Properties predicted by machine learning

| Formula | Space group | Theory | Remark | Estimated smallest valence-to-conduction band separation at the same k-point [eV] |
|---|---|---|---|---|
| tetragonal AgCuAl$_{2}$Te$_{4}$ | No. 121 | ML-r²SCAN+rVV10 | - | 0.9 |
| Mg$_2$FeTi$_3$P$_6$O$_{24}$ | R3 | ML-hybrid DFT (HSE06) | - | 1.9 |
| ZnMoSe3F24 | R-3 | ML-DFT (r2SCAN) | - | 1.6 |
| Sr3SnSe5 | C2/m | ML-DFT (r2SCAN) | - | 1.3 |
| Ra4SbPO | I4mm | ML-GW (G0W0@r²SCAN) | - | 1.5 |
| Ag$_8$Cr$_2$S$_5$O$_5$ | Pbcm | ML-hybrid DFT (HSE06) | - | 1.2 |
| CsGeSe3 | P-1 | ML-r²SCAN+rVV10 | - | 1.7 |
| Bi$_2$In$_4$Na$_8$SeS$_6$ | Immm | ML-hybrid DFT (HSE06) | - | 1.2 |
| Na$_8$O$_8$H$_6$ | P-1 | ML-DFT (r2SCAN) | - | 3.2 |
| MoAgTlS$_4$ | I-4 | ML-hybrid DFT (HSE06) | - | 2.1 |
| HfO$_3$ | C2/m | ML-r²SCAN+rVV10 | - | 3.1 |
| Na2(BH4)Cl | I41/a | ML-hybrid DFT (HSE06) | - | 7.2 |
| GdSc3O6 | P21/c | ML-hybrid DFT (HSE06) | - | 5.6 |
| Cu$_6$Al$_2$HoLa$_3$O$_{12}$ | P2$_1$ | ML-hybrid DFT (HSE06) | 4f levels left out | 3.3 |
| Ag$_4$Ga$_3$Al$_9$Te$_8$N$_8$ | P-1 | ML-HSEsol | - | 1.7 |
| CdLiCsAs$_2$O$_7$ | P2$_1$ | ML-hybrid DFT (HSE06) | - | 4.9 |
| AuSiNS | Pccn | ML-hybrid DFT (HSE06) | - | 2.2 |
| CuLiCs$_2$F$_6$ | P-3m1 | ML-hybrid DFT (HSE06) | - | 4.3 |
| FeLi$_3$I$_6$ | Pna2$_1$ | ML-hybrid DFT (HSE06) | - | 2.1 |
| U$_3$Ca$_4$BaO$_{14}$ | Cmce | ML-hybrid DFT (HSE06) | - | 4.0 |
| AcRbSeS | P1 | ML-r²SCAN+rVV10 | - | 3.0 |
| Ca$_3$Ra$_2$Sb$_4$ | P2$_1$/c | ML-hybrid DFT (HSE06) | - | 1.0 |
| Li$_2$Pd(OH)$_6$·2H$_2$O | P2$_1$/c | ML-hybrid DFT (HSE06) | - | 4.1 |
| Sn$_3$Ho$_2$Mg$_3$S$_{12}$ | Pmc2$_1$ | ML-hybrid DFT (HSE06) | 4f levels left out | 1.9 |